Machine-learning estimates, not calculations

estimated r2SCAN+rVV10 predicts that Fm-3m ScSb(100) on Pnma CoB(110) has an interface separation energy of 2.26 J m-2.
estimated r2SCAN+rVV10 predicts that Pt(100) grown on ZrGe<sub>2</sub>(010) has an interface separation energy of 4.52 J m-2.
estimated r2SCAN+rVV10 predicts that NbTe<sub>2</sub>(10-1) grown on LaN(100) (remark: this method failed a lab check: work of separation) has an interface separation energy of 0.61 J m-2.
estimated r2SCAN+rVV10 gives PtGe<sub>2</sub>(010) grown on Ni<sub>3</sub>P(100) an interface separation energy of 2.47 J m-2.
estimated r2SCAN+rVV10 predicts that CaO<sub>2</sub>(001) grown on TlAlF<sub>4</sub>(001) has an interface separation energy of 0.22 J m-2.
estimated r2SCAN+rVV10 gives YH<sub>2</sub>(110) grown on monoclinic BiVO<sub>4</sub>(010) (remark: this method failed a lab check: work of separation) an interface separation energy of 2 J m-2.
estimated r2SCAN+rVV10 gives Ti<sub>2</sub>O(0001) grown on La<sub>2</sub>O<sub>2</sub>S(01-11) (remark: this method failed a lab check: work of separation) an interface separation energy of 1.85 J m-2.
estimated r2SCAN+rVV10 gives Fd-3m Ge(100) on Fm-3m CaF2(110) an interface separation energy of 0.5 J m-2.
estimated r2SCAN+rVV10 predicts that an Al(001)/FeSi-structured CoSi(110) stack (remark: this method has passed no lab check, and failed one on pairs that react) has a work of interfacial separation per unit area of 2.43 J m-2.
estimated r2SCAN+rVV10 predicts that Pm-3m TaIr3(111) on Fd-3m YRh2(111) has an interface separation energy of 4.22 J m-2.
estimated r2SCAN+rVV10 predicts that Al(111) grown on CsPbCl<sub>3</sub>(110) (remark: this method failed a lab check: work of separation) has an interface separation energy of 0.35 J m-2.
estimated r2SCAN+rVV10 predicts that IrSi(011) grown on NdGa<sub>2</sub>(0001) has an interface separation energy of 3.14 J m-2.
estimated r2SCAN+rVV10 predicts that Y<sub>2</sub>BiO<sub>2</sub>(101) grown on AuSn(0001) has an interface separation energy of 1.49 J m-2.
estimated r2SCAN+rVV10 predicts that A15 W(100) grown on HfSe<sub>3</sub>(001) (remark: this method failed a lab check: work of separation) has an interface separation energy of 2.47 J m-2.
estimated r2SCAN+rVV10 predicts that RbLaSe<sub>2</sub>(10-14) grown on BaF<sub>2</sub>(110) has an interface separation energy of 0.65 J m-2.
estimated r2SCAN+rVV10 gives CoGa<sub>3</sub>(111) grown on Cu<sub>3</sub>Al(100) an interface separation energy of 2.36 J m-2.
estimated r2SCAN+rVV10 gives Fm-3m LuS(100) on P-3m1 AgScSe2(10-12) (remark: this method failed a lab check: work of separation) an interface separation energy of 1.21 J m-2.
estimated r2SCAN+rVV10 predicts that Nb<sub>3</sub>Au(100) grown on TaC(100) has an interface separation energy of 3.01 J m-2.
estimated r2SCAN+rVV10 gives Cu<sub>3</sub>Al(100) grown on Ti<sub>2</sub>AlN(0001) an interface separation energy of 4.3 J m-2.
estimated r2SCAN+rVV10 gives Fd-3m LaRu2(100) on P21/c Ca3WO6(010) (remark: this method failed a lab check: work of separation) an interface separation energy of 1.75 J m-2.
estimated r2SCAN+rVV10 gives P63/mcm Ti5Si3(0001) on Fm-3m NiSi2(111) an interface separation energy of 3.22 J m-2.
estimated r2SCAN+rVV10 predicts that Pm-3m LuPd(100) on Fm-3m PtSn2(111) has an interface separation energy of 2.43 J m-2.
estimated r2SCAN+rVV10 gives YH<sub>2</sub>(111) grown on Cu<sub>3</sub>TaS<sub>4</sub>(110) (remark: this method failed a lab check: work of separation) an interface separation energy of 1.02 J m-2.
estimated r2SCAN+rVV10 predicts that I-42m Cu2CdSiTe4(001) on Pa-3 PtAs2(100) has an interface separation energy of 0.89 J m-2.